Estimated by a model fitted to DFT

monoclinic hafnium(IV) oxide [P21/c], pair made of a phosphorus-on-hafnium substitution and a calcium-on-hafnium substitution by estimated HSE06 (remark: shallow levels aren't counted) => (2+/+) thermodynamic transition level above the valence band edge 0.21 eV
gallium monoarsenide, pair made of an antimony-on-gallium substitution and an oxygen-on-arsenic substitution by surrogate HSE06 => binding energy of the complex for p-type limit, E_F = E_v (positive means attraction) -0.28 eV
zinc-blende Si0.5Ge0.5, pair made of a zirconium-on-germanium substitution and a niobium-on-germanium substitution, ordered alloy structure by ML-predicted HSE06 => binding energy of the complex for Nb_Ge^{-} + Zr_Ge^{0} → (Nb_Ge–Zr_Ge)^{-} (positive means attraction) 0.17 eV
zinc-blende ZnS [F-43m], In on Zn's site next to Mg on Zn's site by ML-estimated HSE06 (remark: shallow levels aren't counted) => (+/0) thermodynamic transition level below the conduction band edge 0.17 eV
3C-SiC [F-43m], Sb on C's site next to Sr on C's site by ML-estimated HSE06 (remark: shallow levels aren't counted) => (2+/+) thermodynamic transition level above the valence band edge 0.72 eV
LaAlO3 [R-3c], N migration by the interstitial mechanism, rhombohedral, charge -1 by ML-estimated r²SCAN => migration barrier 1.33 eV
ordered Hf0.5Zr0.5O2 [Pc], pair made of a vacant oxygen site and a beryllium-on-hafnium substitution, ordered alloy structure by ML-estimated HSE06 => binding energy of the complex for E_F = E_v + E_g/2 (positive means attraction) 1.99 eV
hafnium(IV) silicate [I41/amd], pair made of a titanium-on-hafnium substitution and a scandium-on-silicon substitution by surrogate HSE06 => binding energy of the complex for E_F = E_v + E_g/2 (positive means attraction) 0.42 eV